Estimates from a network trained on simulations for real and hypothetical materials.

| Compound | Theory | Remark | Result |
|---|---|---|---|
| GaAs0.125P0.875/AlAs on GaAs0.1875P0.8125(001) | ML-HSE06 + SOC | this method failed a lab check | band offset VBM(GaAs₀.₁₂₅P₀.₈₇₅) − VBM(AlAs) 0.01 eV |
| junction between CdSe and Mg₀.₈₁₂₅Hg₀.₁₈₇₅Se on a (110) Hg₀.₁₈₇₅Mg₀.₈₁₂₅Se substrate | ML-HSE06 + SOC | this method failed a lab check | band offset VBM(CdSe) − VBM(Hg₀.₁₈₇₅Mg₀.₈₁₂₅Se) 0.53 eV |